Estimated by a model fitted to DFT

monoclinic ZrO2 in P2_1/c, #14, cobalt-carbon pair (Co_i–C_Zr)
functional: ML-HSE
remark: shallow levels aren't counted
transition level below conduction band (-4/-5): 0.12 eV

beta-Si3N4, carbon-germanium pair (C_i–Ge_Si)
functional: ML-HSE
remark: shallow levels aren't counted
transition level above valence band (-1/-2): 3.87 eV

molybdenite (MoS2) in P6_3/mmc, #194, sodium-indium pair (Na_i–In_Mo)
functional: ML-predicted HSE
remark: shallow levels aren't counted
transition level above valence band (0/-1): 0.14 eV

TiO2 in P42/mnm, Fe migration by the interstitial mechanism, rutile, charge +2
functional: surrogate HSE
migration barrier: 1.25 eV